Surrogate-model predictions

* beta-Ga2O3 (C2/m), O substituting for Ga and the Ga vacancy on neighbouring sites: surrogate HSE06 binding energy (positive if they attract) (between neutral defects) 2.74 eV
* zinc-blende InP (F-43m), F on P's site next to Sr on In's site: surrogate HSE06 energy lowering upon pairing, F_P(+1) + Sr_In(-1) → F_P–Sr_In(0) 1.39 eV
* rock-salt MgO, complex of the N interstitial and interstitial Mn at nearest-neighbour separation: ML-HSE06 defect-pair binding energy for Mn_i(0) + N_i(-1) → Mn_i–N_i(-1) 0.61 eV
* 4H-SiC (P63mc), P on C's site next to a vacancy of Si: ML-estimated HSE06 neutral-state association energy 4.29 eV
* alpha-GaN, first-neighbour pair formed by Cl at an interstitial site and the C-on-Ga substitution: surrogate HSE06 energy lowering upon pairing, C_Ga(+1) + Cl_i(+1) → C_Ga–Cl_i(+2) 1.28 eV
* diamond-cubic Ge (Fd-3m), B occupying one Ge site directly beside the N_i defect: ML-predicted HSE06 binding energy (positive if they attract) (between neutral defects) 1.34 eV
* theta-Al2O3 (C2/m), H at an interstitial site as a nearest neighbour of Ni on the Al sublattice: ML-HSE06 Fermi-level-dependent binding energy at mid-gap 1.18 eV
* molybdenite (MoS2) (P63/mmc), complex of one F atom in an interstitial position and an interstitial Mn atom at nearest-neighbour separation: estimated HSE06 association energy for F_i(-1) + Mn_i(+2) → F_i–Mn_i(+1) 0.91 eV